Calculated results with some random noise added

HfO2 (Pca21), Zr on Hf's site next to interstitial O
functional: approximate HSE06 hybrid DFT
binding energy (positive if they attract) (Zr_Hf(0) + O_i(-2) → Zr_Hf–O_i(-2)): -0.13 eV

bixbyite In$_{2}$O$_{3}$, $\mathrm{Hf_{In}}$-$\mathrm{F_{i}}$ complex
functional: approximate HSE06 hybrid DFT
remark: Hf_In–F_i can rearrange into a lower defect; F_i can rearrange into a lower defect
binding energy (positive if they attract) (Hf_In(+1) + F_i(-1) → Hf_In–F_i(0)): 1.32 eV

ordered Hf$_{0.5}$Zr$_{0.5}$O$_{2}$ (Pc, #7), $\mathrm{Mg_{Hf}}$-$\mathrm{Si_{Hf}}$ complex, compositionally ordered alloy
functional: approximate HSE06 hybrid DFT
remark: the host may rearrange around Mg_Hf–Si_Hf(+1); a lower state of Mg_Hf–Si_Hf(+1) may be missing; the host may rearrange around Mg_Hf(0)
binding energy (positive if they attract) (Mg_Hf(0) + Si_Hf(+1) → Mg_Hf–Si_Hf(+1)): 1.48 eV

alpha-quartz SiO$_{2}$, $\mathrm{C_{O}}$-$\mathrm{C_{Si}}$ complex
functional: approximate HSE06 hybrid DFT
binding energy (positive if they attract) (Fermi level at mid-gap): 2.55 eV

α-Al2O3 (R-3c), C on Al's site next to Ge on Al's site
functional: approximate HSE06 hybrid DFT
binding energy (positive if they attract) (Fermi level at mid-gap): 0.26 eV

wurtzite GaN (P63mc), interstitial H next to interstitial H
functional: approximate HSE06 hybrid DFT
binding energy (positive if they attract) (H_i(+1) + H_i(+1) → H_i–H_i(+2)): -0.01 eV

A-type La$_{2}$O$_{3}$, $\mathrm{F_{O}}$-$\mathrm{N_{O}}$ complex
functional: approximate HSE06 hybrid DFT
remark: the host may rearrange around F_O–N_O(+6); F_O–N_O(+6) may not be converged; the host may rearrange around N_O(+7); N_O(+7) may not be converged
binding energy (positive if they attract) (Fermi level at the host's own trapped hole's level): -1.37 eV

Si, $\mathrm{Al_{Si}}$-$\mathrm{Au_{Si}}$ complex
functional: approximate HSE06 hybrid DFT
binding energy (positive if they attract) (between neutral defects): 1.82 eV

C (Fd$\bar{3}$m, #227), $\mathrm{Al_{C}}$-$\mathrm{Si_{C}}$ complex
functional: approximate HSE06 hybrid DFT
binding energy (positive if they attract) (between neutral defects): -1.68 eV

cubic Sc2O3 (Ia-3), F on O's site next to F on O's site
functional: approximate HSE06 hybrid DFT
binding energy (positive if they attract) (F_O(0) + F_O(0) → F_O–F_O(0)): 0.01 eV

InP, $\mathrm{O_{P}}$-$\mathrm{O_{P}}$ complex
functional: approximate HSE06 hybrid DFT
binding energy (positive if they attract) (Fermi level at the valence band's top): -0.01 eV

alpha-quartz GeO$_{2}$ (P3$_{1}$21, #152), $\mathrm{v_{Ge}}$-$\mathrm{v_{O}}$ complex
functional: approximate HSE06 hybrid DFT
remark: the host may rearrange around v_Ge–v_O(0); v_Ge–v_O(0) may not be converged; v_Ge–v_O can rearrange into a lower defect; v_Ge can rearrange into a lower defect
binding energy (positive if they attract) (between neutral defects): 3.59 eV

Ge, $\mathrm{Si_{Ge}}$-$\mathrm{H_{i}}$ complex
functional: approximate HSE06 hybrid DFT
binding energy (positive if they attract) (between neutral defects): -0.07 eV

monoclinic ZrO$_{2}$, $\mathrm{Al_{Zr}}$-$\mathrm{Ge_{Zr}}$ complex
functional: approximate HSE06 hybrid DFT
binding energy (positive if they attract) (Al_Zr(-1) + Ge_Zr(-2) → Al_Zr–Ge_Zr(-3)): -0.13 eV

cassiterite (SnO$_{2}$), $\mathrm{Ta_{Sn}}$-$\mathrm{v_{Sn}}$ complex
functional: approximate HSE06 hybrid DFT
remark: the host may rearrange around Ta_Sn–v_Sn(0); Ta_Sn–v_Sn can rearrange into a lower defect; v_Sn(0) can rearrange into a lower defect; the host may rearrange around v_Sn(0); v_Sn can rearrange into a lower defect
binding energy (positive if they attract) (between neutral defects): 3.07 eV